# Neural-network predictions for materials that may not exist

We ran ML-hybrid DFT (HSE06) on HfW2N4 in Pbcn, no. 60 and found that its predicted band gap is 0.84 eV.
We ran ML-DFT (r2SCAN) on Ba4AuSb2 in R-3m, no. 166 and found that its predicted band gap is 0.00 eV.